Machine-learning estimates, not calculations

CsCl-type NdCd (110) on a tetragonal tungsten monoboride (001) substrate by ML-r²SCAN+rVV10 => work of separation 2.9 J/m²
Pm-3m AuZn(100) on Imm2 Cu2SnTe3(010) by ML-r²SCAN+rVV10 => work of separation 1.08 J/m²
hexagonal tantalum diboride (0001) on a rhombohedral KPrO2 (10-14) substrate by ML-r²SCAN+rVV10 (remark: this method failed a lab check: work of separation) => work of separation 1.21 J/m²
orthorhombic AuSn4 (010) on a tetragonal V3B2 (100) substrate by ML-r²SCAN+rVV10 => work of separation 2.96 J/m²
cubic SrPd2 (111) on a fcc aluminum (110) substrate by ML-r²SCAN+rVV10 => work of separation 2.32 J/m²
B2 YAg (110) on a hexagonal neodymium (0001) substrate by ML-r²SCAN+rVV10 => work of separation 1.83 J/m²
zinc (0001) on a rock salt-structured hafnium carbide (110) substrate by ML-r²SCAN+rVV10 (remark: this method has passed no lab check, and failed one on pairs that react) => work of separation 3.09 J/m²
bcc tungsten (111) on an orthorhombic Ag3Sn (100) substrate by ML-r²SCAN+rVV10 => work of separation 3.07 J/m²
tetragonal tin (101) on an orthorhombic titanium digermanide (001) substrate by ML-r²SCAN+rVV10 => work of separation 1.55 J/m²
R-3m AgScO2(01-12) on P42/mnm MgSb2O6(100) by ML-r²SCAN+rVV10 => work of separation 1.01 J/m²
cubic cobalt disilicide (110) on a monoclinic aluminum niobate (110) substrate by ML-r²SCAN+rVV10 (remark: this method failed a lab check: work of separation) => work of separation 1.32 J/m²
hexagonal nickel arsenide (10-10) on a pyrite-type palladium diarsenide (100) substrate by ML-r²SCAN+rVV10 => work of separation 1.48 J/m²
lanthanum (111) on a rutile-structured magnesium fluoride (110) substrate by ML-r²SCAN+rVV10 (remark: this method failed a lab check: a work of adhesion's change between two substrates) => work of separation 0.77 J/m²
cubic lanthanum dihydride (111) on a fcc silver (111) substrate by ML-r²SCAN+rVV10 => work of separation 1.63 J/m²
trigonal zirconium ditelluride (0001) on a hexagonal Pt2B (0001) substrate by ML-r²SCAN+rVV10 => work of separation 1.28 J/m²
calcium (001) on a scheelite-structured barium tungstate (101) substrate by ML-r²SCAN+rVV10 (remark: this method failed a lab check: a work of adhesion's change between two substrates) => work of separation 0.8 J/m²
orthorhombic Ir2Si (100) on an orthorhombic nickel germanide (101) substrate by ML-r²SCAN+rVV10 => work of separation 3.76 J/m²
I4/m Zr5Te4(100) on F-43m InSb(110) by ML-r²SCAN+rVV10 (remark: this method failed a lab check: work of separation) => work of separation 0.45 J/m²
orthorhombic hafnium monosilicide (110) on a cubic gallium phosphide (110) substrate by ML-r²SCAN+rVV10 (remark: this method failed a lab check: work of separation) => work of separation 1.7 J/m²
R-3c IrF3(10-11) on Fd-3m Ge(111) by ML-r²SCAN+rVV10 => work of separation 2.17 J/m²
hexagonal PtSn (10-10) on a cubic lanthanum phosphide (100) substrate by ML-r²SCAN+rVV10 (remark: this method failed a lab check: work of separation) => work of separation 1.4 J/m²
orthorhombic YGe (001) on a rhombohedral diyttrium carbide (0001) substrate by ML-r²SCAN+rVV10 => work of separation 1.73 J/m²
orthorhombic hafnium disilicide (001) on an orthorhombic bismuth vanadate (010) substrate by ML-r²SCAN+rVV10 (remark: this method failed a lab check: work of separation) => work of separation 1.43 J/m²
cubic ZrIr3 (111) on a fcc platinum (100) substrate by ML-r²SCAN+rVV10 => work of separation 4.88 J/m²